These notes report only estimates from a machine-learned model of what the named methods would give, not calculations or measurements. Some random noise has been added.

Q: What is the estimated DFT-r2SCAN segregation energy (dopant energy at the best interface site minus that inside the semiconductor) for In on a host lattice site placed at the WSi2 (MoSi2 type)-on-SiGe(001) interface (remark: an idealized interface)? A: -1.1 eV.
The table lists the estimated DFT-r2SCAN best-site segregation energy (interface minus semiconductor interior) for the S_Si substitutional defect sitting between the NbRh3 (relaxed from COD 1539040) film and the Si(001) surface (remark: an idealized interface) as -2.4 eV.
Result for Al at a site normally held by Si placed at the Zr3Ga2-on-Si(001) interface (remark: an idealized interface), estimated DFT-r2SCAN level, solute segregation energy (energy with the dopant at its preferred interface site less that with it in the semiconductor): -1.4 eV.
Estimated DFT-r2SCAN minimum segregation energy (interface minus semiconductor interior, at the most favourable site) for Rh2Si (Co2Si type) on Si(111) with S on a host lattice site at the interface (remark: an idealized interface): -2.2 eV.
Q: What is the estimated DFT-r2SCAN best-site segregation energy (interface minus semiconductor interior) for the Pt3Si/SiGe(001) interface with an interstitial Na atom (remark: an idealized interface)? A: -0.7 eV.
Within estimated DFT-r2SCAN, the interface segregation energy for one Mo atom in an interstitial position at the boundary between Si(111) and a film of Nb3Ge (remark: an idealized interface) comes to -3.2 eV.
The estimated DFT-r2SCAN prediction for the bulk-to-interface transfer energy (dopant energy at the best interface site minus that in the semiconductor) of the NbO/Ge(111) heterointerface hosting the Cl_i defect (remark: an idealized interface) is about -3.8 eV.
Entry for the Ti_i defect at the junction of Mo3Ge and Ge(111) (remark: an idealized interface): estimated DFT-r2SCAN interface segregation energy = -2.3 eV.
